<!-- Ba1 K6 Se4 (P63mc) ML-estimated work function: 2.84 electron volts -->